Estimated by a model fitted to DFT

Task: estimate the ML-HSE result for the vanadium–vacancy pair moving on the Si sublattice in diamond-cubic elemental silicon (space group Fd-3m) (q=-1).
Answer: migration barrier 1.67 eV

Task: estimate the ML-r2SCAN result for C on Si moving with a neighbouring V_Si in CoSi2 (space group Fm-3m) (fluorite-type).
Answer: migration enthalpy 1.86 eV

Task: estimate the ML-estimated r2SCAN result for Lu_Ti with a neighbouring V_Ti in TiN (rock-salt).
Answer: long-range migration barrier 4.41 eV

Task: estimate the surrogate r2SCAN result for the -2 state of C_i in rutile GeO2.
Answer: hopping barrier for long-range diffusion 1.66 eV

Q: What does ML-estimated r2SCAN give for the In interstitial in the +3 charge state in HfO2 (space group P21/c) (monoclinic)?
A: The migration barrier is 2.36 eV.

Task: estimate the ML-predicted HSE06 result for Hf migration by the interstitial mechanism in ZnS (space group F-43m) (zinc-blende, charge +3).
Answer: migration enthalpy 1.55 eV

Q: What does ML-estimated r2SCAN give for the Na_Ga–V_Ga complex [-5] in GaP (zinc-blende)?
A: The hopping barrier for long-range diffusion is 2.09 eV.

Q: What does ML-HSE06 give for the +1 state of the Ni_Si-V_Si pair in SiC (4H)?
A: The energy barrier for diffusion (excluding formation) is 4.72 eV.

Task: estimate the estimated HSE06 result for Pt in interstitial configuration carrying total charge 0 in fluorite CaF2.
Answer: migration enthalpy 1.19 eV

Task: estimate the surrogate HSE06 result for Nb_La bound to a nearest-neighbour La vacancy carrying total charge -2 in La2O3 (hexagonal).
Answer: migration barrier 2.02 eV

Q: What does surrogate r2SCAN give for the Hf_Zn-V_Zn pair in the -2 charge state in zinc-blende ZnTe?
A: The migration enthalpy is 1.57 eV.

Task: estimate the ML-predicted r2SCAN result for the Br_N-V_N pair in rock-salt ZrN.
Answer: hopping barrier for long-range diffusion 3.61 eV

Task: estimate the ML-r2SCAN result for Hf migration by the interstitial mechanism in GaAs (space group F-43m) (zinc-blende, charge +4).
Answer: diffusion barrier 2.15 eV

Q: What does ML-estimated r2SCAN give for Mn in interstitial configuration in the +3 charge state in HfSiO4 (zircon-type)?
A: The migration barrier is 0.63 eV.

Q: What does ML-r2SCAN give for N interstitial in charge state +1 in AlAs (zinc-blende)?
A: The rate-limiting migration barrier is 1.64 eV.

Q: What does surrogate r2SCAN give for interstitially diffusing Ta carrying total charge +5 in SnO (tetragonal)?
A: The diffusion barrier is 1.4 eV.